Estimates from a network trained on simulations for possibly hypothetical materials (not simulated directly):

ML-r²SCAN+U+rVV10 run on rhombohedral vanadium oxide V7O12 [R3c], (11-23) face finished: ionization energy = 5.09 eV
ML-r2SCAN run on hexagonal Mo2Mn10Ca5Ba4O25 [P63], (10-10) face finished: ionization energy = 3.16 eV